{"compound": "FeCo2Sb6", "space_group": "Pnnm", "system": "(100) surface", "method": "ML-r²SCAN", "surface energy γ [J m-2]": 0.93}